According to ML-r2SCAN, rhombohedral Sr$_2$Re$_6$S$_{11}$ [R$\bar{3}$c, No. 167] has a predicted band gap of 1.65 eV. At the ML-r2SCAN level, the (10-12) surface of Sc3Ag [P63/mmc] shows a work function of 3.33 eV. According to ML-r2SCAN+rVV10, WSSe monolayer (Se side down) on an Ag(110) electrode has an unrelaxed W$_{sep}$ of 0.67 J m-2. According to ML-r2SCAN, orthorhombic Sr$_4$ZrZnFePdO$_{10}$ [Cmc2$_1$, No. 36] has a bulk modulus B$_0$ of 120 GPa. According to ML-r2SCAN+rVV10, neutral V$_\text{Au}$ in monoclinic Na$_4$CuAuAs$_2$ [C2/m, No. 12] (Au-rich) has an E$_{form}$ of 1.54 eV. According to ML-r2SCAN, Mg5Ni2Ge2Pt [Pmmn] has a room-temperature resistivity of 18.4 μΩ·cm. According to ML-r2SCAN+U, triclinic Y$_{16}$TaMo$_{15}$O$_{48}$ [P$\bar{1}$, No. 2] has a rigidity modulus of 69 GPa. According to ML-r2SCAN with HSE06 band edges, Gd$_\text{Ca}$ in minrecordite CaZn(CO$_3$)$_2$ (in the growth that favours it most) (remark: further charges may be stable) has a ΔH$_f$ (E$_F$ = E$_{VBM}$ + E$_g$/2) of 0.26 eV. At the ML-RPBE level, the (001) tetragonal NaIr$_2$B$_2$ surface [I4/mmm, No. 139] shows an adsorption energy of atomic carbon at the GGA-RPBE level of 3.81 eV. According to ML-r2SCAN, the (10$\bar{1}$0) hexagonal ordered Si$_{0.04}$Sn$_{0.76}$Ge$_{0.2}$ surface [P6$_3$/mmc, No. 194] has a work function of 4.37 eV. According to ML-r2SCAN, a Ni$_3$Hf gate electrode on amorphous Al$_2$O$_3$ (remark: a learned potential made the glass) has a rigid work of separation of 2.12 J m-2. At the ML-r2SCAN+rVV10 level, Nb3VTe8 [R-3m] shows a bulk modulus B$_0$ of 31.6 GPa. At the ML-r2SCAN+rVV10 level, rhombohedral InSnCl$_3$ [R$\bar{3}$, No. 148] shows an electron band mass of 1.07 m_e. At the ML-r2SCAN level, tetragonal Hf$_2$P$_9$Ru$_4$ [P4/nbm, No. 125] shows a rigidity modulus of 107 GPa. According to ML-r2SCAN, the (211) surface of Zn3Cd4Cu3As2 [I4122] has a ΔE_F* (r2SCAN) of -1.01 eV. At the ML model of a dielectric-dependent hybrid + spin-orbit coupling level, the NaSbO$_3$/Ba$_{0.5}$Pb$_{0.5}$SnO$_3$ heterojunction (substrate: SrHf$_{0.25}$Ti$_{0.75}$O$_3$(001)) (remark: this method failed a lab check) shows a valence band offset (NaSbO$_3$ relative to Ba$_{0.5}$Pb$_{0.5}$SnO$_3$) of -0.89 eV.